Machine-learning estimates, not calculations

ML-estimated r²SCAN+rVV10 predicts that Pb₃O₄(100) grown on SiGe(110) has a work of interfacial separation of 2.36 J/m^2.
ML-estimated r²SCAN+rVV10 predicts that ZrOS(100) grown on Sr₂Ge(001) has a work of interfacial separation of 1.72 J/m^2.
ML-estimated r²SCAN+rVV10 predicts that Cu₆Sn₅(100) grown on Pt(111) has a work of interfacial separation of 3.28 J/m^2.
ML-estimated r²SCAN+rVV10 gives Pm-3m FeNi3(111) on Fd-3m C(100) (remark: this method failed a lab check: work of separation) a work of interfacial separation of 4.1 J/m^2.
ML-estimated r²SCAN+rVV10 predicts that Fm-3m Cu(100) on P42/nmc ZrO2(100) (remark: this method failed a lab check: work of separation) has a work of interfacial separation of 1.13 J/m^2.
ML-estimated r²SCAN+rVV10 predicts that LaZn₅(112̄1) grown on Ta(110) has a work of interfacial separation of 3.14 J/m^2.
ML-estimated r²SCAN+rVV10 gives Cu(111) grown on Bi₃Se₄(0001) a work of interfacial separation of 0.99 J/m^2.
ML-estimated r²SCAN+rVV10 gives P4/mmm SrNb4O6(001) on Fm-3m ZrC(100) a work of interfacial separation of 1.19 J/m^2.
ML-estimated r²SCAN+rVV10 gives P-3m1 Zr5Te6(11-20) on Cmcm ScSi(010) a work of interfacial separation of 1.69 J/m^2.
ML-estimated r²SCAN+rVV10 gives Fm-3m VN(100) on P63/mmc MnTe(10-10) (remark: this method failed a lab check: work of separation) a work of interfacial separation of 0.59 J/m^2.
ML-estimated r²SCAN+rVV10 gives Fm-3m Ir2P(100) on Im-3m W(111) a work of interfacial separation of 5.94 J/m^2.
ML-estimated r²SCAN+rVV10 gives Ba₂TiO₄(001) grown on AlGaN₂(010) [wurtzite (10-10)] a work of interfacial separation of 1.06 J/m^2.
ML-estimated r²SCAN+rVV10 predicts that P4/nmm ZrS(001) on C2/m As2Te3(201) (remark: this method failed a lab check: work of separation) has a work of interfacial separation of 0.46 J/m^2.
ML-estimated r²SCAN+rVV10 gives PbBr₂(101) grown on NiF₂(100) a work of interfacial separation of 0.42 J/m^2.
ML-estimated r²SCAN+rVV10 predicts that NbAs(101) grown on HoHg(111) has a work of interfacial separation of 2.74 J/m^2.
ML-estimated r²SCAN+rVV10 gives Rh(100) grown on SnF₄(001) (remark: this method failed a lab check: work of separation) a work of interfacial separation of 0.48 J/m^2.